Machine-learning estimates for possibly hypothetical materials (not calculations):

Formula, Space group, System, Theory, Result
Lu2TaP, P4/mmm, -, ML-DFT (r2SCAN), permittivity at 633 nm (ε1) 1
RhOBr, Pmmn, at 300 K, ML-r2SCAN+rVV10, lattice thermal conductivity in 100 nm grains 15 W/(m K)
Cs2Eu3Cl2F6, P21/c, -, ML-r2SCAN+U and HSE06, electronic polarisability 23 Å³ per formula unit
NaHf2(PO4)3, P-3m1, -, ML-DFT (r2SCAN), predicted least direct gap slope with log volume -1.1 eV